All values below are estimates from a machine-learned model of what the named method would give, not calculations or measurements. Some random noise has been added.

What does ML-predicted HSE06 give for the complex binding energy for neutral pair from neutral constituents (isolated defects minus complex) of Na on Sc's site next to Se on O's site in cubic Sc2O3 (Ia-3)? 1.8 eV.
Evaluating the Eb for neutral pair from neutral constituents (isolated defects minus complex) for beryllium incorporated on the hafnium sublattice adjacent to bromine incorporated on the oxygen sublattice in HZO (Pc, compositionally ordered alloy) with ML-predicted HSE06 gives 6.4 eV.
Method: ML-predicted HSE06; property: Eb (positive if bound) for neutral pair from neutral constituents; structure: a nearest-neighbor H_i–Cl_As pair in zinc-blende gallium(III) arsenide (No. 216); value: 1.5 eV.
We report the ML-predicted HSE06 binding energy (positive = bound) for neutral pair from neutral constituents for N on O's site next to Re on Cu's site in Cu2O (Pn-3m) as 2.00 eV.
In ML-predicted HSE06, the binding energy Eb for neutral pair from neutral constituents (energy released on pairing) associated with Bi on N's site next to interstitial Fe in wurtzite GaN (P63mc) is about 1.3 eV.
Checked the ML-predicted HSE06 complex binding energy for neutral pair from neutral constituents (positive means attraction) for a complex of interstitial sulfur and a fluorine-for-oxygen substitution in A-La2O3 and got 3.1 eV.
The table lists the ML-predicted HSE06 E_bind for neutral defects (positive = bound) for Cl on O's site next to interstitial Ti in rutile GeO2 (P42/mnm) as -0.3 eV.
For reference, the ML-predicted HSE06 binding energy for neutral defects (energy released on pairing) for the Pd_{Si}–Se_{C} center in zinc-blende SiC is about 2.98 eV.
Method: ML-predicted HSE06; property: association energy (isolated defects minus complex) for neutral pair from neutral constituents; structure: a tin substitutional on tungsten adjacent to a tin substitutional on tungsten in 2H-tungsten(IV) selenide; value: 0.6 eV.
For a gallium-on-lanthanum substitution adjacent to a niobium-on-lanthanum substitution in rhombohedral LaAlO₃, we find the ML-predicted HSE06 binding energy Eb (energy cost of separating the pair) for neutral defects to be about 1.3 eV.
Density functional theory with ML-predicted HSE06 puts the binding energy Eb (> 0 is attractive) for neutral defects for a vacancy of O next to Be on Hf's site in HfZrO4 (Pc, an ordered alloy) at about 5.74 eV.
